A fitted model's guesses for possibly hypothetical materials

34.5In2O3·30.2ZnO·25.9ZrO2·9.4Ga2O3 glass was studied in ML-r²SCAN+rVV10 (remark: a learned potential made the glass), where its density equals 6.16 g/cm³. amorphous Zr76Si15Ti9 oxide was studied in ML-r²SCAN+rVV10 (remark: a learned potential made the glass), where its density equals 4.90 g/cm³. Within ML-r²SCAN+rVV10, 32.9Ta2O5·39.2WO3·21SiO2·7Nb2O5 glass (remark: a learned potential made the glass) is found to have a density of 5.66 g/cm³. Within ML-r²SCAN+rVV10, Ta32Ge17Sb51 glass (remark: a learned potential made the glass) is found to have a density of 9.06 g/cm³. non-crystalline Co59Hf17W14B10 was studied in ML-r²SCAN (remark: a learned potential made the glass), where its density equals 12.14 g/cm³. Within ML-r²SCAN+rVV10, amorphous Sn20Ge2Se78 (remark: a learned potential made the glass) is found to have a density of 4.65 g/cm³. Within ML-r²SCAN, non-crystalline Co52Fe35Nb13 (remark: a learned potential made the glass) is found to have a density of 8.46 g/cm³. Within ML-r²SCAN+rVV10, amorphous Y63La27Hf10 oxide (remark: a learned potential made the glass) is found to have a density of 5.85 g/cm³. Ge51As8Se41 glass was studied in ML-r²SCAN+rVV10 (remark: a learned potential made the glass), where its density equals 4.83 g/cm³. Within ML-r²SCAN, non-crystalline Co81Ta11B8 (remark: a learned potential made the glass) is found to have a density of 10.18 g/cm³. Within ML-r²SCAN+rVV10, Zr0.79Y0.12Hf0.09O0.776N0.776 glass (remark: a learned potential made the glass) is found to have a density of 5.92 g/cm³. 40.9HfO2·34.3ZrO2·10.5Lu2O3·14.4TiO2 glass was studied in ML-r²SCAN+rVV10 (remark: a learned potential made the glass), where its density equals 7.54 g/cm³. Within ML-r²SCAN+rVV10, amorphous Ta76Y21Fe3 oxide (remark: a learned potential made the glass) is found to have a density of 7.29 g/cm³. Within ML-r²SCAN+rVV10, 56.5Lu2O3·38.7GeO2·4.8Al2O3 glass (remark: a learned potential made the glass) is found to have a density of 7.90 g/cm³. Within ML-r²SCAN+rVV10, 66.7Ta2O5·24.6SiO2·8.8Al2O3 glass (remark: a learned potential made the glass) is found to have a density of 6.43 g/cm³. 25.8B2O3·39WO3·35.2SrO glass was studied in ML-r²SCAN+rVV10 (remark: a learned potential made the glass), where its density equals 4.54 g/cm³. Within ML-r²SCAN+rVV10, amorphous Si43N42Ba15 oxynitride with 7% N (remark: a learned potential made the glass) is found to have a density of 3.41 g/cm³. Within ML-r²SCAN+rVV10, amorphous Sn63W23Zn14 oxide (remark: a learned potential made the glass) is found to have a density of 6.51 g/cm³. 59HfO2·9.3Al2O3·17.5BaO·14.2GeO2 glass was studied in ML-r²SCAN+rVV10 (remark: a learned potential made the glass), where its density equals 7.04 g/cm³. Within ML-r²SCAN+rVV10, 23.5Al2O3·29.6CaO·23.5SiO2·23.5GeO2 glass (remark: a learned potential made the glass) is found to have a density of 3.18 g/cm³. Within ML-r²SCAN+rVV10, amorphous La55Ti26Si19 oxide (remark: a learned potential made the glass) is found to have a density of 5.17 g/cm³. 56Al2O3·44La2O3 glass was studied in ML-r²SCAN+rVV10 (remark: a learned potential made the glass), where its density equals 4.78 g/cm³. 61.1SnO2·20.8Ga2O3·18.1In2O3 glass was studied in ML-r²SCAN+rVV10 (remark: a learned potential made the glass), where its density equals 6.36 g/cm³. Ge34As5Te61 glass was studied in ML-r²SCAN+rVV10 (remark: a learned potential made the glass), where its density equals 5.40 g/cm³. Ba0.55Si0.45O0.755N0.463 glass was studied in ML-r²SCAN+rVV10 (remark: a learned potential made the glass), where its density equals 4.62 g/cm³. B54N46 glass was studied in ML-r²SCAN (remark: a learned potential made the glass), where its density equals 2.56 g/cm³. 55.1SiO2·16B2O3·12.2P2O5·16.7TiO2 glass was studied in ML-r²SCAN+rVV10 (remark: a learned potential made the glass), where its density equals 2.35 g/cm³. Within ML-r²SCAN+rVV10, Ga25Ge7Te68 glass (remark: a learned potential made the glass) is found to have a density of 5.39 g/cm³. Pb33As22Se45 glass was studied in ML-r²SCAN+rVV10 (remark: a learned potential made the glass), where its density equals 6.39 g/cm³. Ag15Sb20P10Se55 glass was studied in ML-r²SCAN+rVV10 (remark: a learned potential made the glass), where its density equals 5.39 g/cm³. amorphous Y37Si24B20Fe19 oxide was studied in ML-r²SCAN+rVV10 (remark: a learned potential made the glass), where its density equals 4.02 g/cm³. Within ML-r²SCAN+rVV10, amorphous P70Si30 oxynitride with 67% N (remark: a learned potential made the glass) is found to have a density of 2.96 g/cm³.